# ML estimates for possibly hypothetical materials (not calculations)

[ML-DFT-r2SCAN] Co3Sc2Si (space group R-3m): plasma frequency = 3.57 eV
[ML-DFT-r2SCAN] SmAu2Ga (space group Fm-3m): plasma frequency = 5.99 eV